Surrogate-model predictions

| Compound | Method | Remark | Result |
|---|---|---|---|
| I4/mmm In(001)/Cmcm VB(010) interface | ML-estimated r2SCAN+rVV10 | - | work of interfacial separation 3.15 J m⁻² |
| F4̄3m BeTe(110)/P6₃mc InN(112̄0) interface | ML-estimated r2SCAN+rVV10 | - | work of interfacial separation 0.97 J m⁻² |
| Fm-3m Al(100) on P42/mnm ZnF2(101) | ML-estimated r2SCAN+rVV10 | this method failed a lab check: work of separation | work of interfacial separation 1.12 J m⁻² |
| Cmc2₁ ZrGeTe₄(010)/Fm3̄m CeO₂(110) interface | ML-estimated r2SCAN+rVV10 | - | work of interfacial separation 0.33 J m⁻² |
| Im3̄m W(110)/P4₂/mnm CoF₂(110) interface | ML-estimated r2SCAN+rVV10 | this method failed a lab check: work of separation | work of interfacial separation 1.23 J m⁻² |
| Pm-3n V3Si(100) on Fm-3m ZrN(100) | ML-estimated r2SCAN+rVV10 | - | work of interfacial separation 3.55 J m⁻² |
| P6/mmm VB₂(101̄1)/P6₃/mmc Hf(101̄1) interface | ML-estimated r2SCAN+rVV10 | - | work of interfacial separation 4.3 J m⁻² |
| Fm3̄m Ag(100)/P6₃/mmc Hf₃Al₃C₅(0001) interface | ML-estimated r2SCAN+rVV10 | - | work of interfacial separation 2.66 J m⁻² |
| Cmcm HfSi2(001) on R-3c Fe2O3(01-12) | ML-estimated r2SCAN+rVV10 | this method failed a lab check: work of separation | work of interfacial separation 2.1 J m⁻² |
| Im3̄m Mo(110)/Pm3̄m HoMg(100) interface | ML-estimated r2SCAN+rVV10 | - | work of interfacial separation 3.06 J m⁻² |
| Fm3̄m Al(100)/P6̄m2 LiPd(101̄0) interface | ML-estimated r2SCAN+rVV10 | - | work of interfacial separation 3.74 J m⁻² |
| Fd3̄m LiGa(110)/Fm3̄m YB₁₂(110) interface | ML-estimated r2SCAN+rVV10 | - | work of interfacial separation 2.47 J m⁻² |
| Fm3̄m Xe(111)/P6₃/mmc MoTe₂(0001) interface | ML-estimated r2SCAN+rVV10 | - | work of interfacial separation 0.18 J m⁻² |
| Cr(110) in contact with ZrO₂(100) (polar orthorhombic hafnia structure) | ML-estimated r2SCAN+rVV10 | this method failed a lab check: a work of adhesion's change between two substrates | work of separation (WoS) 2.23 J m⁻² |
| Fm3̄m Fe₃Al(111)/Cmcm CaAg(001) interface | ML-estimated r2SCAN+rVV10 | - | work of interfacial separation 2.27 J m⁻² |
| Fm3̄m Au(111)/I4₁md TaAs(001) interface | ML-estimated r2SCAN+rVV10 | - | work of interfacial separation 3.63 J m⁻² |